Estimated by a model fitted to DFT

When Mn in interstitial configuration in charge state +1 in anatase TiO2 is calculated with estimated r2SCAN, the migration energy is 0.96 eV.

We ran ML-r2SCAN on Na on the Si site paired with a Si vacancy carrying total charge +1 in SiC (F-43m) (3C) and found that its hopping barrier for long-range diffusion is 5.31 eV.